# Properties predicted by machine learning for materials that may not exist

* NaC4PO4F2 (space group Pbcm): ML-r2SCAN + SOC electronic band gap at the r2SCAN+SOC level 4.13 eV
* K2HfB2O6 (space group R-3m): ML-r2SCAN + SOC spin splitting ΔCB 0.0 meV
* Sb3As2O8 (space group I-43d): ML-r2SCAN Debye-averaged speed of sound 2.10 km s⁻¹
* Sr2MgRhO6 (space group P21/c): ML-HSE06 n 2.68
* AuCa4STe2 (space group P2/m): ML-r2SCAN+rVV10 dielectric loss factor ε″ at 633 nm wavelength 2.2
* AcCrUO6 (actinium chromium uranium oxide) (space group P-31c): ML-r2SCAN+U valence band DOS mass 7.0 mₑ
* Ba3Sm4O9 (barium samarium oxide) (space group P31c): ML-r2SCAN lattice contribution to the static dielectric constant 21.9
* β-K2SO4-type CoRb2Cl4: ML-r2SCAN+U+rVV10 shifted to the HSE06 gap static index of refraction (electronic only) 1.64